Machine-learning estimates, not calculations

{"compound": "m-ZrO2", "system": "V_Zr defect in the first coordination shell of substitutional Na on the Zr site", "method": "ML-HSE06", "binding energy of the neutral pair [eV]": 1.79}
{"compound": "zinc-blende SiGe", "space_group": "F-43m", "system": "copper interstitial beside boron replacing a silicon atom, an ordered alloy", "method": "estimated HSE06", "binding energy when E_F lies at the valence band's top [eV]": 0.55}
{"compound": "sphalerite-type CdTe", "system": "P at a site normally held by Te immediately neighbouring Mg on the Cd sublattice", "method": "ML-HSE06", "binding energy in the neutral charge state [eV]": 0.2}
{"compound": "anatase TiO2", "system": "interstitial cobalt paired with interstitial fluorine", "method": "surrogate HSE06", "energy gain upon Co_i(+3) + F_i(+1) → Co_i–F_i(+4) [eV]": -0.05}
{"compound": "wurtzite AlN", "system": "Hf_Al substitutional defect with the Ba-on-Al substitution as its nearest neighbour", "method": "ML-estimated HSE06", "binding energy in the neutral charge state [eV]": 4.12}
{"compound": "hexagonal La2O3", "system": "complex of substitutional sulfur on the oxygen sublattice and yttrium at a lanthanum site", "method": "estimated HSE06", "charge-conserving binding energy for S_O(+4) + Y_La(0) → S_O–Y_La(+4) [eV]": 0.58}
{"compound": "IGZO", "space_group": "No. 10", "system": "Ti-on-Zn substitution adjacent to interstitial vanadium, ordered alloy", "method": "ML-HSE06", "binding energy (positive = bound) for Fermi level at the valence band maximum [eV]": -1.58}
{"compound": "HfZrO4", "space_group": "Pc", "system": "Li substituting for Hf paired with the C_O substitutional defect at nearest-neighbour distance, an ordered alloy", "method": "ML-HSE06", "fixed-charge binding energy for C_O(+4) + Li_Hf(-3) → C_O–Li_Hf(+1) [eV]": 4.04}